Nb3Te on BeTe(001); ML-r2SCAN meta-GGA; interfacial energy per unit area (γ_int): 0.76 J/m2
Nb₃PtSe₆ (space group P6₃22), Pt–Nb antisite pair, charge: 0; ML-r2SCAN meta-GGA; close anti-site pair energy: 2.46 eV
Sr2MgSi4 (space group Immm); ML-r2SCAN meta-GGA; bulk modulus B0: 58 GPa
Bi₂C₂Y₄Zr₇ (space group P-3m1); ML-r2SCAN meta-GGA; E_f: -0.46 eV/atom
In0.375Al0.625N/In0.25Al0.5Ga0.25N on Al0.125Ga0.875N(0001); ML-HSE06 + SOC (remark: this method failed a lab check); VBM of In₀.₃₇₅Al₀.₆₂₅N relative to In₀.₂₅Al₀.₅Ga₀.₂₅N: 0.10 eV
(10-15)-oriented C₄Ta₂Zr₃ surface (space group P6₃/mmc); ML-DFT (PBEsol); surface energy γ: 2.62 J/m2
BIn₄SSi₂Te₈ (space group P31c); ML-r2SCAN meta-GGA; E_f: -0.26 eV/atom
(312)-oriented Ge₆Ho₂Ni₉Zn₁₇ surface (space group Pm-3); ML-r2SCAN meta-GGA; E_vac − EF: 4.22 eV